ML estimates for materials that may not exist.

Q: What does ML-DFT-HSE06 give for the (10-4) surface of Mn7F16 (space group C2/m) (from the bulk band edges)?
A: The ionization potential (IP) is 6.97 eV.

Task: estimate the ML-DFT-r2SCAN result for the Cr7Sr8TeO32 (11-1) surface (space group P1) (from the bulk band edges).
Answer: ionization potential (IP) 7.28 eV

Q: What does ML-DFT-r2SCAN give for the (130) surface of BaMnOS (space group Cmcm) (from the bulk band edges)?
A: The ionization potential (IP) is 3.67 eV.

Q: What does ML-DFT-HSE06 give for the CrCuO4 (010) surface (space group Cmcm) (from the bulk band edges)?
A: The ionization potential (IP) is 9.30 eV.

Task: estimate the ML-DFT-r2SCAN result for the Zn4Ga3H7C3O3 (10-11) surface (space group P-6m2) (from the bulk band edges).
Answer: ionization potential (IP) 5.24 eV

Q: What does ML-DFT-HSE06 give for the ScSbS3 (11-20) surface (space group R3c) (from the bulk band edges)?
A: The ionization potential (IP) is 6.16 eV.

Task: estimate the ML-DFT-HSE06 result for the Zn2MnGeAs4O16 (10-1) surface (space group P-1) (from the bulk band edges).
Answer: ionization potential (IP) 8.64 eV

Q: What does ML-DFT-r2SCAN give for the LiBS2 (102) surface (space group I-42d) (from the bulk band edges)?
A: The ionization potential (IP) is 6.04 eV.

Q: What does ML-DFT-r2SCAN give for the (0001) surface of ScNbO3 (space group R-3) (from the bulk band edges)?
A: The ionization potential (IP) is 3.66 eV.

Q: What does ML-r²SCAN+U give for the (201) surface of TiV2O7 (space group Pa-3) (from the bulk band edges)?
A: The ionization potential (IP) is 9.25 eV.

Task: estimate the ML-DFT-HSE06 result for the V2Ba2O7 (11-1) surface (space group C2/m) (from the bulk band edges).
Answer: ionization potential (IP) 7.58 eV

Task: estimate the ML-r²SCAN+rVV10 result for the VBaRbSe4 (210) surface (space group Pnma) (from the bulk band edges).
Answer: ionization potential (IP) 5.28 eV

Task: estimate the ML-r²SCAN+rVV10 result for the HgZnTe2 (102) surface (space group I-42d) (from the bulk band edges).
Answer: ionization potential (IP) 5.18 eV

Task: estimate the ML-DFT-r2SCAN result for the LiRbO2 (012) surface (space group P21/m) (from the bulk band edges).
Answer: ionization potential (IP) 3.03 eV

Task: estimate the ML-r²SCAN+U+rVV10 result for the MgO2 (0001) surface (space group R-3m) (from the bulk band edges).
Answer: ionization potential (IP) 7.42 eV

Task: estimate the ML-r²SCAN+U result for the (001) surface of TiCrSiO4 (space group P21) (from the bulk band edges).
Answer: ionization potential (IP) 4.78 eV

Task: estimate the ML-r²SCAN+rVV10 result for the Ca2TeS (102) surface (space group I-42d) (from the bulk band edges).
Answer: ionization potential (IP) 5.38 eV

Task: estimate the ML-DFT-HSE06 result for the MnBiSe2Cl (201) surface (space group C2/m) (from the bulk band edges).
Answer: ionization potential (IP) 5.95 eV

Q: What does ML-DFT-r2SCAN give for the V2Gd2O2Se3 (10-110) surface (space group R-3m) (from the bulk band edges)?
A: The ionization potential (IP) is 4.00 eV.

Q: What does ML-DFT-HSE06 give for the OF7P (122) surface (space group Amm2) (from the bulk band edges)?
A: The ionization potential (IP) is 11.00 eV.

Q: What does ML-DFT-HSE06 give for the MgO (100) surface (space group F-43m) (from the bulk band edges)?
A: The ionization potential (IP) is 6.37 eV.

Q: What does ML-DFT-HSE06 give for the CdSi2O5 (010) surface (space group Pbam) (from the bulk band edges)?
A: The ionization potential (IP) is 8.87 eV.

Q: What does ML-DFT-HSE06 give for the (100) surface of AgGa4P3Se2 (space group C2) (from the bulk band edges)?
A: The ionization potential (IP) is 5.46 eV.

Q: What does ML-DFT-r2SCAN give for the Cd2Ti2SeS5O16 (12-32) surface (space group R3m) (from the bulk band edges)?
A: The ionization potential (IP) is 7.04 eV.

Q: What does ML-DFT-HSE06 give for the CrNaCs2F6 (02-21) surface (space group R-3m) (from the bulk band edges)?
A: The ionization potential (IP) is 6.35 eV.

Task: estimate the ML-DFT-r2SCAN result for the CaSr2Te3O12 (10-12) surface (space group P321) (from the bulk band edges).
Answer: ionization potential (IP) 7.29 eV

Task: estimate the ML-DFT-HSE06 result for the CeK2Cl6 (11-20) surface (space group P-3m1) (from the bulk band edges).
Answer: ionization potential (IP) 8.44 eV

Task: estimate the ML-r²SCAN+rVV10 result for the ZnLa2S4 (001) surface (space group P21/m) (from the bulk band edges).
Answer: ionization potential (IP) 5.00 eV

Q: What does ML-DFT-HSE06 give for the CdCa3SrSe2S3 (-211) surface (space group P-1) (from the bulk band edges)?
A: The ionization potential (IP) is 5.34 eV.

Q: What does ML-DFT-HSE06 give for the CuY3SiSe7 (10-10) surface (space group P63) (from the bulk band edges)?
A: The ionization potential (IP) is 5.96 eV.

Task: estimate the ML-r²SCAN+rVV10 result for the TeS2 (10-17) surface (space group R-3m) (from the bulk band edges).
Answer: ionization potential (IP) 5.53 eV

Q: What does ML-DFT-HSE06 give for the MgZn3S4 (001) surface (space group I-42m) (from the bulk band edges)?
A: The ionization potential (IP) is 6.52 eV.